Values estimated by a neural network for known or invented materials:

Calculations on K3RbZn10Ni2O14 (R3c) with ML-r2SCAN+rVV10 yield an estimated Eg of 0.99 eV.

With ML-r2SCAN, we obtain for Pa2AsON(10-14) (P3m1) a work function of 3.04 eV.